Estimated by a model fitted to DFT

Q: What does ML-predicted r²SCAN+rVV10 give for LaSb(100)/Co2Si(001)?
A: The work of separation is 2.05 J/m².

Q: What does ML-predicted r²SCAN+rVV10 give for Er(0001)/ZrH2(101)?
A: The work of separation is 2.27 J/m².

Q: What does ML-predicted r²SCAN+rVV10 give for Mg(0001) deposited on In2O3(01−12) (corundum type) (remark: this method failed a lab check: a work of adhesion's change between two substrates)?
A: The work of separation is 2.47 J/m².

Task: estimate the ML-predicted r²SCAN+rVV10 result for Fm-3m LaBi(100) on P4/mmm TiAl(001).
Answer: work of separation 2.19 J/m²